Surrogate-model predictions

4H-SiC, interstitial Fe beside P substituting for Si; ML-estimated HSE06 (remark: shallow levels aren't counted); energy of the +2/+1 transition above the valence band top: 1.54 eV
o-HfO2 [Pca21], Be_Hf-Si_Hf pair; surrogate HSE06; neutral-state association energy: 1.35 eV
corundum (Al2O3), N interstitial directly beside substitutional B on the Al site; ML-estimated HSE06; energy released by the reaction B_Al(0) + N_i(+1) → B_Al–N_i(+1): 1.53 eV